According to ML-r2SCAN+D3, a-As₁₆Ge₂₄Sb₉Se₆Te₄₅ (remark: a learned potential made the glass) has an E_form of 0.05 eV atom⁻¹.

According to ML-r2SCAN, a-Ta₀.₄₉Al₀.₄₁Si₀.₁O₂.₀₄ (remark: a learned potential made the glass) has an E_form of -3.00 eV atom⁻¹.

At the ML-r2SCAN level, a-Si₀.₇₃Al₀.₂Y₀.₀₇O₁.₈₆₅ (remark: a learned potential made the glass) shows an E_form of -3.00 eV atom⁻¹.

At the ML-r2SCAN+D3 level, a-As₉Ge₃₇S₂₂Te₃₂ (remark: a learned potential made the glass) shows an E_form of -0.03 eV atom⁻¹.

According to ML-r2SCAN+D3, a-As₃₄Se₅₉Si₇ (remark: a learned potential made the glass) has an E_form of -0.10 eV atom⁻¹.

According to ML-r2SCAN, amorphous Al51Si49 oxynitride with 35% N (remark: a learned potential made the glass) has an E_form of -2.29 eV atom⁻¹.

At the ML-r2SCAN level, a-Si₀.₈₉Al₀.₁₁O₁.₉₄₅ (remark: a learned potential made the glass) shows an E_form of -2.92 eV atom⁻¹.

According to ML-r2SCAN, amorphous Si69Al31 oxynitride with 36% N (remark: a learned potential made the glass) has an E_form of -2.21 eV atom⁻¹.

At the ML-r2SCAN level, a-GeLaOxNy (Ge:La = 93:7, O:N = 63:37) (remark: a learned potential made the glass) shows an E_form of -1.58 eV atom⁻¹.

According to ML-r2SCAN, a-SiYOxNy (Si:Y = 79:21, O:N = 63:37) (remark: a learned potential made the glass) has an E_form of -2.33 eV atom⁻¹.

According to ML-r2SCAN, amorphous Si45Mg39Ti16 oxide (remark: a learned potential made the glass) has an E_form of -2.97 eV atom⁻¹.

At the ML-r2SCAN level, amorphous As oxynitride with 20% N (remark: a learned potential made the glass) shows an E_form of -1.47 eV atom⁻¹.

According to ML-r2SCAN, a-SiAlOxNy (Si:Al = 65:35, O:N = 72:28) (remark: a learned potential made the glass) has an E_form of -2.37 eV atom⁻¹.

At the ML-r2SCAN+D3 level, amorphous As28Ge6Se66 (remark: a learned potential made the glass) shows an E_form of -0.05 eV atom⁻¹.

According to ML-r2SCAN, a-SiTaOxNy (Si:Ta = 88:12, O:N = 67:33) (remark: a learned potential made the glass) has an E_form of -2.18 eV atom⁻¹.

At the ML-r2SCAN+D3 level, a-Se₀.₉Sb₀.₁ (remark: a learned potential made the glass) shows an E_form of 0.05 eV atom⁻¹.

At the ML-r2SCAN level, non-crystalline Si–Ta–O (30.3 at.% Si, 2.6 at.% Ta and 67.1 at.% O) (remark: a learned potential made the glass) shows an E_form of -2.92 eV atom⁻¹.

At the ML-r2SCAN+D3 level, a-Ge₁₈Si₂₄Te₅₈ (remark: a learned potential made the glass) shows an E_form of 0.05 eV atom⁻¹.

At the ML-r2SCAN level, a-TiSiLaOxNy (Ti:Si:La = 49:42:9, O:N = 90:10) (remark: a learned potential made the glass) shows an E_form of -2.83 eV atom⁻¹.

According to ML-r2SCAN+D3, a-Ge₁₃S₆₄Si₂₃ (remark: a learned potential made the glass) has an E_form of -0.50 eV atom⁻¹.

According to ML-r2SCAN, amorphous S93Mg7 oxynitride with 6% N (remark: a learned potential made the glass) has an E_form of -1.97 eV atom⁻¹.

At the ML-r2SCAN+D3 level, amorphous Ga14As8Se78 (remark: a learned potential made the glass) shows an E_form of -0.14 eV atom⁻¹.

At the ML-r2SCAN level, a-Al₀.₄₆Si₀.₃₉Mg₀.₀₈Ti₀.₀₇O₁.₆₉ (remark: a learned potential made the glass) shows an E_form of -3.02 eV atom⁻¹.

At the ML-r2SCAN level, amorphous Si77Mg23 oxynitride with 38% N (remark: a learned potential made the glass) shows an E_form of -2.14 eV atom⁻¹.